Surrogate-model predictions

ML-estimated r2SCAN+rVV10 predicts that the tetragonal NbP(001)/hexagonal NbSi2(0001) interface has a work per unit area to separate the interface into two free surfaces of 4.69 J/m2.

ML-estimated r2SCAN+rVV10 gives Pbcn V2C(110) on I-42d SiO2(100) (remark: this method failed a lab check: work of separation) a work per unit area to separate the interface into two free surfaces of 3.28 J/m2.

ML-estimated r2SCAN+rVV10 predicts that the cubic LaPt2(100)/tetragonal CuAu(101) interface has a work per unit area to separate the interface into two free surfaces of 2.54 J/m2.

ML-estimated r2SCAN+rVV10 gives the orthorhombic IrSi(011)/tetragonal BaAu2O4(101) interface (remark: this method failed a lab check: work of separation) a work per unit area to separate the interface into two free surfaces of 2.21 J/m2.

ML-estimated r2SCAN+rVV10 predicts that the tetragonal LaCuOS(102)/orthorhombic Ca3Ti2O7(100) interface has a work per unit area to separate the interface into two free surfaces of 1.15 J/m2.

ML-estimated r2SCAN+rVV10 predicts that Rh(111) on Y-ended YB2(11−21) (aluminium diboride structure) (remark: this method has passed no lab check, and failed one on pairs that react) has a reversible work per unit area to separate the interface into two free surfaces of 3.52 J/m2.

ML-estimated r2SCAN+rVV10 predicts that the CoAl(110)/PtCoO2(11−20) interface (remark: this method has passed no lab check, and failed one on pairs that react) has a reversible work per unit area to separate the interface into two free surfaces of 3.06 J/m2.

ML-estimated r2SCAN+rVV10 predicts that the cubic HfW2(100)/cubic PdCu3(110) interface has a work per unit area to separate the interface into two free surfaces of 4.45 J/m2.